ML estimates for known or invented materials (not simulated directly):

Calculations on RbAg2YCl6 (space group R3) with ML-r2SCAN+rVV10 shifted to the HSE06 gap yield a Δn(λ → ∞) of 0.0081. Calculations on La2AgAl4Mn3 (space group P-4m2) with ML-r2SCAN yield a small-sphere absorption in water over the 400–700 nm range of 18.7 μm²/μm³.